Values estimated by a neural network for possibly hypothetical materials (not simulated directly).

With ML-r²SCAN+rVV10, we obtain for Li₃TaO₄(001) on top of As₂Se₃(010) (remark: this method failed a lab check) a work of separation W_sep of 0.37 J m-2. Calculations on NaCl₅ (space group R3c) with ML-r²SCAN yield a r2SCAN-calculated ε_inf of 3.13. With ML-r²SCAN+rVV10, we obtain for amorphous tantalum yttrium barium oxide (Ta₀.₆₇Y₀.₂₁Ba₀.₁₂O₂.₁₁) (remark: a learned potential made the glass) a volumetric mass density of 7.13 g/cm3. With ML-HSE06, we obtain for the Ge_B defect in BP (space group F4̄3m) (remark: further charges may be stable) a trap level E_t − E_v (0/+1) of 1.92 eV. Calculations on the (041) SrMg₃Ge₃ surface (space group Cmcm) with ML-r²SCAN yield a work function φ of 3.09 eV. Calculations on a Nb₃Sr gate on a-ZrO₂ with ML-r²SCAN (remark: a learned potential made the glass; this method failed a lab check) yield an effective work function (EWF) of 3.53 eV. Calculations on amorphous Se30Ga9S61 with ML-r²SCAN+D3 (remark: a learned potential made the glass) yield a form. energy of -0.06 eV atom⁻¹. Calculations on amorphous zirconium scandium strontium oxide (Zr₀.₄₈Sc₀.₄₅Sr₀.₀₇O₁.₇₀₅) with ML-r²SCAN (remark: a learned potential made the glass) yield a static relative permittivity of 21.5. With ML-r²SCAN, we obtain for Ra₄Ti₁₁O₂₆ (space group P1) a G of 56 GPa. With ML-r²SCAN+D3, we obtain for a-Ge-Te-S-Se-Si (27 at.% Te, 24 at.% S, 9 at.% Se and 7 at.% Si, balance Ge) (remark: a learned potential made the glass) a form. energy of -0.14 eV atom⁻¹. Calculations on Fm-3m Co2MnSi(110) on Fm-3m Au(111), fit 3 with ML-r²SCAN+rVV10 (remark: this method failed a lab check) yield a work of separation W_sep of 3.01 J m-2. Calculations on amorphous Mg57Si36Zr7 oxide with ML-r²SCAN+rVV10 (remark: a learned potential made the glass) yield an energy of formation from the elements of -3.05 eV atom⁻¹. Calculations on the (110) CaSiP₂ surface (space group I4̄2d) with ML-r²SCAN yield an ionisation energy of 4.54 eV. With ML-r²SCANh, we obtain for MgBeZnTeSe₂ (space group P2₁3) a static dielectric constant ε_0 of 8.3. With ML-r²SCAN+rVV10, we obtain for the (100) Mo₉Ge surface (space group P2₁/m) a specific surface energy of 2.83 J m-2. Calculations on KC₆O₃SiH₄ (space group P2₁/c) with ML-HSE06+D3 yield an E_f of -0.74 eV atom⁻¹. Calculations on Ca2In5 (space group C2/m) with ML-r²SCAN yield a B_0 of 42.4 GPa. With ML-r²SCAN, from the Fermi surface, we obtain for CaIr₂As₂ (space group P4/nmm) an average plasma frequency of 3.81 eV. With ML-r²SCAN, we obtain for the (110) Ag₂GeOS₂ surface (space group Cmc2₁) (from the bulk band edges) an ionisation energy of 5.94 eV. Calculations on monolayer SnS2 on TiN(100) with ML-r²SCAN+rVV10 yield an unrelaxed W_sep of 1.21 J m-2. With ML-r²SCAN, we obtain for Na₂PS₃F (space group P2₁2₁2₁) an E_f of -1.36 eV atom⁻¹. With ML-r²SCAN on a learned potential's paths, we obtain for cobalt vacancy diffusion in CoMn (space group Pmma) (path: the easiest) a migration energy ΔE_m of 1.32 eV. Calculations on Bi₂AlS₄Br (space group C2/m) with ML-r²SCAN and r²SCAN+rVV10 yield an electronic part of the relative permittivity (ε_el) of 8.4. Calculations on the (001) As₄P₈Se₅S₁₀ surface (space group P2₁/m) with ML-r²SCAN+rVV10 yield a specific surface energy of 0.15 J m-2.